Machine-learning estimates, not calculations

3C-SiC, Ru-vacancy pair (Ru_Si–V_Si)
functional: ML-predicted hybrid DFT (HSE06)
binding energy (positive if they attract) (between neutral defects): 1.57 eV

monoclinic HfO₂, Pd diffusing interstitially, neutral charge state
functional: estimated DFT (r2SCAN)
migration barrier: 2.34 eV

alpha-Al₂O₃ (space group R3̄c), B-F pair (B_Al–Fᵢ)
functional: ML-hybrid DFT (HSE06)
binding energy (positive if they attract) (between neutral defects): 0.92 eV

wurtzite GaN (space group P63mc), interstitial F next to interstitial N
functional: surrogate hybrid DFT (HSE06)
binding energy (positive if they attract) (F_i(-1) + N_i(+1) → F_i–N_i(0)): 1.08 eV

m-ZrO₂, N-Cr pair (N_O–Crᵢ)
functional: ML-estimated hybrid DFT (HSE06)
binding energy (positive if they attract) (N_O(-1) + Cr_i(+3) → N_O–Cr_i(+2)): 1.46 eV